Machine-learning estimates, not calculations

formula	theory	remark	work of separation [J/m²]
Fm-3m Au(111) on Fm-3m BaF2(110)	ML-r2SCAN+rVV10	this method failed a lab check: work of separation	0.41
rhombohedral NaTmS₂ (101̄4) covered by tetragonal FePt (001)	ML-r2SCAN+rVV10	this method failed a lab check: work of separation	2.27
P-31c Ti6O(10-10) on R-3c GaBO3(10-11)	ML-r2SCAN+rVV10	this method failed a lab check: work of separation	3.02
hexagonal Nb₅N₆ (101̄2) covered by hexagonal YSi₂ (101̄1)	ML-r2SCAN+rVV10	-	1.78
cubic VIr₃ (110) covered by orthorhombic Nb₂C (011)	ML-r2SCAN+rVV10	-	3.98
P4/mmm FeNi(101) on R-3m PdCoO2(01-15)	ML-r2SCAN+rVV10	-	3.18
hexagonal Hf₅Al₃N (101̄0) covered by trigonal NiTe₂ (0001)	ML-r2SCAN+rVV10	-	1.79
tetragonal TaNi₂ (001) covered by tetragonal RuO₂ (100)	ML-r2SCAN+rVV10	-	2.92
orthorhombic Cu₃Sn (100) covered by cubic LaZn (111)	ML-r2SCAN+rVV10	-	2.13
tetragonal CoSn₂ (100) covered by hexagonal Os (101̄0)	ML-r2SCAN+rVV10	-	3.04
trigonal IrGe₄ (0001) covered by cubic Cu₃Au (111)	ML-r2SCAN+rVV10	-	2.36
hexagonal Na₃P (101̄0) covered by cubic ThRh₃ (111)	ML-r2SCAN+rVV10	this method failed a lab check: work of separation	1.43
cubic Bi₂Ru₂O₇ (111) covered by tetragonal FePt (101)	ML-r2SCAN+rVV10	-	1.87
Pnma Ru2Si(001) on Pcca BiGaO3(100)	ML-r2SCAN+rVV10	this method failed a lab check: work of separation	1.77
cubic Pt (100) covered by cubic HfRu (110)	ML-r2SCAN+rVV10	-	5.38
hexagonal VP (101̄0) covered by cubic BaMoO₃ (100)	ML-r2SCAN+rVV10	-	1.2